Machine-learning estimates, not calculations

HfO2 (P21/c), As hopping via vacancies, monoclinic, on O's site, paired with a vacancy of O, charge +1 by ML-predicted r2SCAN -> diffusion barrier 2.93 eV
zinc-blende GaAs (F-43m), Al occupying one Ga site in the first coordination shell of Ti substituting for Ga by surrogate HSE06 -> binding energy (positive if they attract) (Fermi level at the valence band's top) -0.02 eV